Surrogate-model predictions

cubic BAs (110) with a cubic SrO (100) overlayer; ML-predicted r²SCAN+rVV10; work of separation per unit area 0.48 J m-2
R-3m MoB2(01-12) on Pm-3m Ti3AlN(100); ML-predicted r²SCAN+rVV10; work of separation per unit area 3.91 J m-2
rhombohedral CuAlO2 (01-12) with a cubic LaPd3 (110) overlayer; ML-predicted r²SCAN+rVV10 (remark: this method failed a lab check: work of separation); work of separation per unit area 1.67 J m-2
Li(110) on KBr(110) (rock salt structure); ML-predicted r²SCAN+rVV10 (remark: this method failed a lab check: a work of adhesion's change between two substrates); interface separation energy 0.36 J m-2
cubic Li2Te (111) with a face-centered cubic Rh (100) overlayer; ML-predicted r²SCAN+rVV10 (remark: this method failed a lab check: work of separation); work of separation per unit area 1.46 J m-2
cubic CaS (100) with a cubic FeRh (100) overlayer; ML-predicted r²SCAN+rVV10 (remark: this method failed a lab check: work of separation); work of separation per unit area 1.28 J m-2
cubic HfO2 (110) with an orthorhombic BaZnOS (110) overlayer; ML-predicted r²SCAN+rVV10; work of separation per unit area 1.55 J m-2
P-3m1 ZrTe2(0001) on Fd-3m Fe3O4(111); ML-predicted r²SCAN+rVV10; work of separation per unit area 0.86 J m-2
MgCu2-type YNi2 (100) with a tetragonal NbAs (001) overlayer; ML-predicted r²SCAN+rVV10; work of separation per unit area 3.78 J m-2
Im-3m Na(110) on Cmce Ga(111); ML-predicted r²SCAN+rVV10; work of separation per unit area 1.16 J m-2
Sr (001) on MnP-type NiSi (011); ML-predicted r²SCAN+rVV10 (remark: this method has passed no lab check, and failed one on pairs that react); interface separation energy 2.24 J m-2
P-6m2 MoP(0001) on Pm-3m ScPt(111); ML-predicted r²SCAN+rVV10; work of separation per unit area 3.5 J m-2